Ba₄Bi₂O₇ (P2₁/c), O interstitial; ML-r2SCAN with HSE06 band edges (remark: further charges may be stable); (+/0) charge transition level above the VBM 0.41 eV
Y₃Au₃Bi₄ (I-43d), Hf-on-Y substitution; ML-DD-RSH-CAM (remark: further charges may be stable); (+/0) charge transition level above the VBM 0.69 eV
Ca(SCN)₂ (C2/c), Eu-on-Ca substitution; ML-HSE06 (remark: further charges may be stable); (+/0) charge transition level above the VBM 1.05 eV
NaLi₃GeO₄ (I4₁/a), antisite Li on the Ge sublattice; ML-r2SCAN with HSE06 band edges (remark: further charges may be stable); (+/0) charge transition level above the VBM 1.52 eV
YErSi₂O₇ (Amm2), Si interstitial; ML-HSE06 (remark: further charges may be stable; 4f levels left out); (+/0) charge transition level above the VBM 4.65 eV
InAlO₃ (R-3), In interstitial; ML-r2SCAN with HSE06 band edges (remark: further charges may be stable); (+/0) charge transition level above the VBM 4.36 eV
LiCuHgSiSe4 (C2/c), Hg on Li's site; ML-r2SCAN with HSE06 band edges (remark: further charges may be stable); (+/0) charge transition level above the VBM 1.36 eV
Sr₃W₂O₉ (C2/c), La-on-Sr substitution; ML-HSE06 (remark: further charges may be stable); (+/0) charge transition level above the VBM 3.81 eV
BaPb₂N₂ (P-3m1), Pb interstitial; ML-DD-RSH-CAM (remark: further charges may be stable); (+/0) charge transition level above the VBM 0.97 eV
kesterite Ag₂ZnSiS₄, Zn interstitial; ML-r2SCAN+rVV10 with HSE06 band edges (remark: further charges may be stable); (+/0) charge transition level above the VBM 1.86 eV
SiO₂ (Cc), Br-on-O substitution; ML-DD-RSH-CAM (remark: further charges may be stable); (+/0) charge transition level above the VBM 7.39 eV
InGaTe3 (Cc), interstitial Ga; ML-r2SCAN+rVV10 with HSE06 band edges (remark: further charges may be stable); (+/0) charge transition level above the VBM 1.32 eV
Au2ZnGeTeS3 (Cm), Ge vacancy; ML-HSE06 (remark: further charges may be stable); (+/0) charge transition level above the VBM 0.29 eV
ZnGa₂TeS₃ (P2/m), Ga vacancy; ML-DD-RSH-CAM (remark: further charges may be stable); (+/0) charge transition level above the VBM 0.79 eV
ZnGa2GeN4 (Pmn21), Ga vacancy; ML-HSE06 (remark: further charges may be stable); (+/0) charge transition level above the VBM 1.29 eV
BaSr2F6 (I4/mmm), Sc on Sr's site; ML-DD-RSH-CAM (remark: further charges may be stable); (+/0) charge transition level above the VBM 8.97 eV
Cu₂ZnGeTe₃S (Cm), Al-on-Zn substitution; ML-r2SCAN+rVV10 with HSE06 band edges (remark: further charges may be stable); (+/0) charge transition level above the VBM 0.48 eV
SrY₂O₄ (Cmcm), Cl-on-O substitution; ML-r2SCAN with HSE06 band edges (remark: further charges may be stable); (+/0) charge transition level above the VBM 4.65 eV
CH₁₀YFN₂O₆P₂ (Cmcm), O vacancy; ML-DD-RSH-CAM (remark: further charges may be stable); (+/0) charge transition level above the VBM 4.83 eV
ZnSiN₂ (P6₃/mmc), Zr-on-N substitution; ML-HSE06 (remark: further charges may be stable); (+/0) charge transition level above the VBM 2.29 eV
AgCuCdSnTe₄ (I-4), Te interstitial; ML-r2SCAN with HSE06 band edges (remark: further charges may be stable); (+/0) charge transition level above the VBM 0.19 eV
Ag6CdCl8 (Fm-3m), O on Cl's site; ML-HSE06 (remark: further charges may be stable); (+/0) charge transition level above the VBM 0.30 eV
ZnWN₂ (P6₃/mmc), interstitial H atom; ML-r2SCAN with HSE06 band edges (remark: further charges may be stable); (+/0) charge transition level above the VBM 0.97 eV
HgSc₂S₄ (Fd-3m), antisite Hg on the Sc sublattice; ML-r2SCAN with HSE06 band edges (remark: further charges may be stable); (+/0) charge transition level above the VBM 0.22 eV